These calculated values have been blurred a little, so none is exact

| formula | symmetry | system | functional | remark | result |
|---|---|---|---|---|---|
| HfZrO<sub>4</sub> (HZO) | Pc | F<sub>O</sub>-Sc<sub>Hf</sub> associate, long-range-ordered alloy | approximate hybrid DFT (HSE06) | - | binding energy (positive if they attract) (F_O(+1) + Sc_Hf(-1) → F_O–Sc_Hf(0)) 0.14 eV |
| beta-Ga2O3 | C2/m | Ca on Ga's site next to Si on Ga's site | approximate hybrid DFT (HSE06) | - | binding energy (positive if they attract) (Ca_Ga(0) + Si_Ga(+1) → Ca_Ga–Si_Ga(+1)) -0.06 eV |
| TiC (titanium monocarbide) | Fm-3m | titanium-vacancy-assisted migration of titanium-site palladium, rock-salt | approximate DFT (r2SCAN) | The search reached its limit of time before it had tried every likely hop, so a lower path is likelier than usual; The C atoms round a vacancy of Ti can bond to each other in many ways, of which a search meets only some | migration barrier (in all three dimensions) 6.17 eV |
| Y<sub>2</sub>O<sub>3</sub> (yttria) | Ia-3 | nickel diffusing interstitially, bixbyite, 2+ charge state, unpaired electrons: 2 | approximate hybrid DFT (HSE06) | - | migration barrier (in all three dimensions) 0.67 eV |
| wurtzite aluminum nitride | P6<sub>3</sub>mc | B<sub>Al</sub>-Vac<sub>Al</sub> associate | approximate hybrid DFT (HSE06) | B_Al–v_Al can rearrange into a lower defect; v_Al can rearrange into a lower defect | binding energy (positive if they attract) (B_Al(0) + v_Al(0) → B_Al–v_Al(0)) 0.31 eV |
| cubic indium(III) oxide | - | C<sub>O</sub>-Hf<sub>In</sub> associate | approximate hybrid DFT (HSE06) | C_O–Hf_In(+2) has rearranged away from the named sites | transition level above valence band (+2/0) 2.02 eV |
| HfO<sub>2</sub> (hafnia) | Pca2<sub>1</sub> | C<sub>O</sub>-C<sub>O</sub> associate | approximate hybrid DFT (HSE06) | a level of C_O–C_O may be missing | transition level below conduction band (0/-1) 2.13 eV |
| diamond cubic silicon | - | Bi<sub>Si</sub>-H<sub>i</sub> associate | approximate hybrid DFT (HSE06) | - | binding energy (positive if they attract) (Bi_Si(+1) + H_i(-1) → Bi_Si–H_i(0)) 1.68 eV |
| diamond-cubic germanium | - | Ga<sub>Ge</sub>-In<sub>Ge</sub> associate | approximate hybrid DFT (HSE06) | - | binding energy (positive if they attract) (Fermi level at the valence band's top) -0.37 eV |
| sinoite (disilicon dinitride oxide) | - | O<sub>N</sub>-Vac<sub>N</sub> associate | approximate hybrid DFT (HSE06) | some electrons of O_N(-3) may be the host's own; v_N can rearrange into a lower defect | binding energy (positive if they attract) (Fermi level at the conduction band's bottom) -0.69 eV |
| WS2 | P63/mmc | In migration by the interstitial mechanism, bulk 2H, charge +1 | approximate DFT (r2SCAN) | r2SCAN's barrier changed by -0.28 eV from the smaller supercell to the larger, so it may not be converged in the cell's size | migration barrier (within the (0 0 1) plane) 2.29 eV |
| GaN (gallium(III) nitride) | P6<sub>3</sub>mc | cobalt diffusing interstitially, wurtzite, 2+ charge state, unpaired electrons: 3 | approximate DFT (r2SCAN) | - | migration barrier (within the (0 0 1) plane) 0.98 eV |
| diamond (carbon) | - | Mg<sub>C</sub>-Si<sub>C</sub> associate | approximate hybrid DFT (HSE06) | - | binding energy (positive if they attract) (Fermi level at the valence band's top) 1.12 eV |
| tetragonal STO | - | Fe<sub>Ti</sub> | approximate hybrid DFT (HSE06) | sensitive to the host's soft mode; the perfect host can distort, which the reference lacks | transition level above valence band (+1/-1) 0.68 eV |
| monoclinic zirconium dioxide | P2<sub>1</sub>/c | F<sub>O</sub>-Vac<sub>Zr</sub> associate | approximate hybrid DFT (HSE06) | the host may rearrange around F_O–v_Zr(0); F_O–v_Zr can rearrange into a lower defect; the host may rearrange around v_Zr(-1); v_Zr can rearrange into a lower defect | binding energy (positive if they attract) (F_O(+1) + v_Zr(-1) → F_O–v_Zr(0)) 0.88 eV |
| ZB gallium(III) arsenide | - | C<sub>As</sub>-Ga<sub>As</sub> associate | approximate hybrid DFT (HSE06) | - | binding energy (positive if they attract) (C_As(-1) + Ga_As(+1) → C_As–Ga_As(0)) 0.28 eV |
| La2O3 | P-3m1 | Mo migration by the interstitial mechanism, hexagonal, charge +6 | approximate DFT (r2SCAN) | - | migration barrier (within the (0 0 1) plane) 1.47 eV |
| zinc-blende SiGe | F-43m | vacancy of Si next to interstitial H, an ordered alloy | approximate hybrid DFT (HSE06) | - | binding energy (positive if they attract) (v_Si(-2) + H_i(-1) → v_Si–H_i(-3)) 0.7 eV |
| ZrSiO<sub>4</sub> (zirconium orthosilicate) | I4<sub>1</sub>/amd | beryllium diffusing interstitially, zircon-type, 2+ charge state | approximate hybrid DFT (HSE06) | - | migration barrier (along [0 0 1]) 0.08 eV |
| rhombohedral perovskite LAO | - | Hf<sub>Al</sub>-Vac<sub>O</sub> associate | approximate hybrid DFT (HSE06) | - | transition level above valence band (+2/+1) 3.34 eV |
| sapphire (aluminum oxide) | - | C<sub>Al</sub>-H<sub>i</sub> associate | approximate hybrid DFT (HSE06) | C_Al–H_i(-4) can rearrange into a lower defect; some electrons of C_Al–H_i(-4) may be the host's own; C_Al–H_i(-4) may not be converged; the host may rearrange around C_Al–H_i(-3) | transition level above valence band (-3/-4) 7.09 eV |
| 4H-silicon carbide | - | N<sub>C</sub>-N<sub>i</sub> associate | approximate hybrid DFT (HSE06) | N_i can rearrange into a lower defect | binding energy (positive if they attract) (Fermi level at mid-gap) 0.99 eV |
| α-quartz silicon dioxide | - | C<sub>Si</sub>-Vac<sub>O</sub> associate | approximate hybrid DFT (HSE06) | - | transition level above valence band (-1/-2) 7.42 eV |
| zincblende cadmium telluride | F-43m | As<sub>Te</sub>-P<sub>Te</sub> associate | approximate hybrid DFT (HSE06) | a lower state of As_Te–P_Te(+1) may be missing | transition level above valence band (+2/+1) -0.24 eV |